Predictions of a model fitted to DFT for possibly hypothetical materials (not simulated directly):

Formula & Symmetry & Functional & Remark & Highest-frequency Γ mode without LO–TO splitting [cm⁻¹] \\
\hline
Cs$_{2}$BeO$_{2}$ & C2/m, No. 12 & ML-HSE06 & without LO-TO splitting & 1187 \\
Sr$_{2}$Bi$_{2}$O$_{2}$S$_{3}$ & C2/m, No. 12 & ML-r2SCAN+rVV10 & without LO-TO splitting & 583 \\
Ba$_{5}$SrFe$_{4}$Ga$_{2}$Si$_{3}$O$_{21}$ & P2, No. 3 & ML-r2SCAN+U & without LO-TO splitting & 1015 \\
CsNiCl$_{3}$ & P6$_{3}$/mmc, No. 194 & ML-r2SCAN+U+rVV10 & without LO-TO splitting & 286 \\
Mg$_{2}$BeO$_{3}$ & Pnma, No. 62 & ML-r2SCAN & without LO-TO splitting & 858 \\
Ca$_{6}$Si$_{2}$TePb$_{4}$Se$_{13}$ & C2/m, No. 12 & ML-r2SCAN & without LO-TO splitting & 407 \\
Bi$_{6}$Te$_{6}$P$_{4}$Se$_{7}$ & I4$_{1}$md, No. 109 & ML-r2SCAN & without LO-TO splitting & 414 \\
KBa2SnO4F & I4/mcm & ML-r2SCAN & without LO-TO splitting & 672 \\
Zn5Fe4MoO14 & P3m1 & ML-r2SCAN+U & without LO-TO splitting & 802 \\
YB$_{2}$O$_{4}$F & Pbca, No. 61 & ML-r2SCAN & without LO-TO splitting & 1552 \\
Ca$_{6}$TlFe$_{3}$Se$_{9}$O$_{3}$ & P$\bar{4}$m2, No. 115 & ML-r2SCAN & without LO-TO splitting & 563 \\
BaTh(BO3)2 & Pmn21 & ML-HSE06 & without LO-TO splitting & 1392 \\
AsZnIn2Te4 & I-42m & ML-r2SCAN+rVV10 & without LO-TO splitting & 190 \\
MgOsSi$_{3}$ & Fm$\bar{3}$m, No. 225 & ML-r2SCAN & without LO-TO splitting & 429 \\
SiNb$_{2}$O$_{7}$ & P6$_{3}$/m, No. 176 & ML-r2SCAN & without LO-TO splitting & 1093 \\
Ca$_{3}$BiN & Pm$\bar{3}$m, No. 221 & ML-r2SCAN & without LO-TO splitting & 309 \\